Surrogate-model predictions

{"formula": "cubic TiRe(110) grown on cubic LiGa(110)", "xc": "ML-r²SCAN+rVV10", "work of separation W_sep [J/m²]": 3.52}
{"formula": "rhombohedral NaBiO3(0001) grown on trigonal BaMg2Sb2(0001)", "xc": "ML-r²SCAN+rVV10", "work of separation W_sep [J/m²]": 1.37}
{"formula": "P4132 Nb3Al2C(100) on P42/mnm MoO2(001)", "xc": "ML-r²SCAN+rVV10", "work of separation W_sep [J/m²]": 3.42}
{"formula": "tetragonal VNi3(112) grown on tetragonal NbPd3(112)", "xc": "ML-r²SCAN+rVV10", "work of separation W_sep [J/m²]": 4.37}
{"formula": "orthorhombic NiSi(001) grown on orthorhombic FeP2(010)", "xc": "ML-r²SCAN+rVV10", "remark": "this method failed a lab check: work of separation", "work of separation W_sep [J/m²]": 3}
{"formula": "Pnnm CuSe2(010) on C2/m Ga4GeO8(20-1)", "xc": "ML-r²SCAN+rVV10", "remark": "this method failed a lab check: work of separation", "work of separation W_sep [J/m²]": 0.27}
{"formula": "P21/c MoO2(010) on R-3m Bi3Se4(0001)", "xc": "ML-r²SCAN+rVV10", "work of separation W_sep [J/m²]": 0.28}
{"formula": "cubic ErSb(100) grown on TiSi2(010) (Cmcm)", "xc": "ML-r²SCAN+rVV10", "work of separation W_sep [J/m²]": 1.86}
{"formula": "orthorhombic Ag3Sn(021) grown on orthorhombic RuSb2(010)", "xc": "ML-r²SCAN+rVV10", "remark": "this method failed a lab check: work of separation", "work of separation W_sep [J/m²]": 1.33}
{"formula": "cubic Li(110) grown on cubic HfMo2(111)", "xc": "ML-r²SCAN+rVV10", "work of separation W_sep [J/m²]": 2.43}
{"formula": "TiSi2(001) (Fddd) grown on hexagonal Y5Si3(0001)", "xc": "ML-r²SCAN+rVV10", "work of separation W_sep [J/m²]": 2.76}
{"formula": "TiSi2(010) (Cmcm) grown on tetragonal NdOCl(001)", "xc": "ML-r²SCAN+rVV10", "remark": "this method failed a lab check: work of separation", "work of separation W_sep [J/m²]": 0.64}
{"formula": "hexagonal NbN(10-10) grown on tetragonal MgF2(101)", "xc": "ML-r²SCAN+rVV10", "remark": "this method failed a lab check: work of separation", "work of separation W_sep [J/m²]": 0.91}
{"formula": "tetragonal ThSiO4(110) grown on cubic LiCl(100)", "xc": "ML-r²SCAN+rVV10", "work of separation W_sep [J/m²]": 0.61}
{"formula": "P63/mmc Tc(10-11) on Cm ScAl3N4(010) [wurtzite (11-20)]", "xc": "ML-r²SCAN+rVV10", "remark": "this method failed a lab check: work of separation", "work of separation W_sep [J/m²]": 2.73}
{"formula": "orthorhombic HfSi(001) grown on hexagonal MgTe(10-10)", "xc": "ML-r²SCAN+rVV10", "remark": "this method failed a lab check: work of separation", "work of separation W_sep [J/m²]": 0.87}